compound  space group  method  remark  result
AcHf2N3  Immm  ML-GGA-PBEsol  -  bulk modulus 186 GPa
GaAs0.6875P0.3125/GaAs0.8125P0.1875, strained to In0.25Al0.75P (001)  -  ML-HSE06+SOC  this method failed a lab check  electron barrier from the first layer into the second -0.07 eV